Mn3Rh6Se8S4 (Pnna), at 300 K
functional: ML-r2SCAN
ω at 50% κph accumulation: 44.9 cm⁻¹

MnHf2TaSb5 (Cm)
functional: ML-r2SCAN
spontaneous magnetization: 0.058 T

ZnFeON (Pca21)
functional: ML-r2SCAN
maximum longitudinal piezoelectric strain coefficient: 5.8 pC/N

Mg2Ga6HgS10 (Pccn)
functional: ML-r²SCAN+rVV10 and r²SCAN
effective longitudinal optical phonon frequency: 29.8 meV

CrRu5Al4 (P4/mmm)
functional: ML-r2SCAN
logarithmic derivative of the magnetic moment with respect to volume: 3.22

Y2Zr7In7GaCu7 (C2)
functional: ML-r2SCAN
minimum plasma energy ħω_p: 1.30 eV

Sc3RhPt3 (R-3)
functional: ML-r2SCAN
minimum plasma energy ħω_p: 2.94 eV

C4H8AsCl4NaO (P21/c)
functional: ML-r²SCAN + spin-orbit coupling
valence-band spin-splitting coefficient α: 0.0000 eV Å

CaZrAg4Pt2 (R-3m)
functional: ML-r2SCAN
localised surface plasmon Q factor (−ε1/ε2) for 633 nm light: 0.10

LaCo2Ga (P63/mmc)
functional: ML-r2SCAN
absorption cross section per unit volume of a small sphere in water from 700 to 1350 nm: 5.45 μm²/μm³

BaPt2Ir (R-3m)
functional: ML-r2SCAN
minimum plasma energy ħω_p: 1.09 eV

TiGeRuO6 (Pc)
functional: ML-r2SCAN
elastic stiffness constant C11: 332 GPa

Sr2Se3GaGe4 (P-4m2)
functional: ML-r2SCAN
plasma frequency along the direction where it is highest: 5.13 eV

Hf4OAs2Pd (P-3m1)
functional: ML-r2SCAN
absorption cross section per unit volume of a small sphere in water from 700 to 1350 nm: 5.97 μm²/μm³

FePdTaO6 (P-31c), calculated at 300 K
functional: ML-r²SCAN+U
thermal diffusivity of the lattice: 2.61 mm²/s

Ag3RhHfO5 (C2/m)
functional: ML-r2SCAN
mean atomic volume: 13.9 Å³ per atom